Surrogate-model predictions for known or invented materials.

Fe$_{2}$IrPt$_{6}$ (Fmmm) by ML-r2SCAN => plasma energy ħω_p 5.1 eV
Hf2Ni3CuIn2 (P3m1) by ML-r2SCAN => plasma energy ħω_p 3.6 eV
DyNiGe (Pnma) by ML-r2SCAN => plasma energy ħω_p 3.5 eV
Sr6AgIn (P-31c) by ML-r2SCAN => plasma energy ħω_p 1.5 eV
Fe$_{5}$Ge$_{2}$ (C2/m) by ML-r2SCAN => plasma energy ħω_p 5.1 eV
Ta$_{6}$Ti$_{4}$V$_{5}$Mo$_{8}$ (P4/mmm) by ML-r2SCAN => plasma energy ħω_p 4.4 eV
IrAl2AmO6 (Imm2) by ML-r2SCAN+U => plasma energy ħω_p 0.8 eV
Ca$_{2}$YMg$_{3}$Zr$_{3}$Ga (Cmme) by ML-r2SCAN => plasma energy ħω_p 2.7 eV
K$_{7}$Ge$_{4}$P$_{4}$Pd$_{4}$ (C2/m) by ML-r2SCAN+rVV10 => plasma energy ħω_p 2.3 eV
LaZrTaIr2 (I-4m2) by ML-r2SCAN => plasma energy ħω_p 3.9 eV
La$_{2}$NiSn (Cmcm) by ML-r2SCAN => plasma energy ħω_p 2.2 eV
SrRh$_{2}$AgTa (P$\bar{4}$3m) by ML-r2SCAN => plasma energy ħω_p 3.4 eV
Rh$_{4}$InCd$_{3}$ (I4/mmm) by ML-r2SCAN => plasma energy ħω_p 5.5 eV
NaVS2 (C2/m) by ML-r2SCAN+rVV10 => plasma energy ħω_p 0.4 eV
VCo$_{3}$ (Pm$\bar{3}$m) by ML-r2SCAN => plasma energy ħω_p 4.3 eV
Pd3YAg3 (R-3) by ML-r2SCAN => plasma energy ħω_p 4.0 eV
MnCu4Zn7 (Pmma) by ML-r2SCAN => plasma energy ħω_p 5.0 eV
Ca$_{2}$Ru$_{2}$Zn (Immm) by ML-r2SCAN => plasma energy ħω_p 4.7 eV
Ag6As4O13F (Cm) by ML-r2SCAN => plasma energy ħω_p 0.6 eV
Sr$_{2}$AuZn (I$\bar{4}$3m) by ML-r2SCAN => plasma energy ħω_p 3.4 eV
LaMgNi2 (Pmma) by ML-r2SCAN => plasma energy ħω_p 3.5 eV
Hf5RhAg3 (P63/mcm) by ML-r2SCAN => plasma energy ħω_p 2.9 eV
BaAg$_{2}$Al (R$\bar{3}$m) by ML-r2SCAN => plasma energy ħω_p 5.1 eV
Mg$_{2}$B$_{3}$Mo$_{6}$Pd$_{6}$ (P$\bar{3}$m1) by ML-r2SCAN => plasma energy ħω_p 3.4 eV
Rh$_{2}$PtC$_{2}$ (Cc) by ML-r2SCAN => plasma energy ħω_p 4.2 eV
PaRu$_{2}$Al (Fm$\bar{3}$m) by ML-r2SCAN => plasma energy ħω_p 3.4 eV
V$_{14}$InCa (Pnma) by ML-r2SCAN => plasma energy ħω_p 2.0 eV
NbVPt6 (R3m) by ML-r2SCAN => plasma energy ħω_p 2.9 eV
Sc$_{2}$BiN (R$\bar{3}$m) by ML-r2SCAN => plasma energy ħω_p 4.6 eV
LaSi$_{5}$Mo$_{2}$Rh$_{4}$ (P2$_{1}$/m) by ML-r2SCAN, from the Fermi surface => ⟨ω$_{p}$⟩ 2.4 eV
Y$_{3}$MgZn (Cmcm) by ML-r2SCAN => plasma energy ħω_p 2.3 eV
Hf$_{6}$Sc$_{3}$Ag$_{2}$PtN$_{3}$ (I4/mcm) by ML-r2SCAN => plasma energy ħω_p 2.3 eV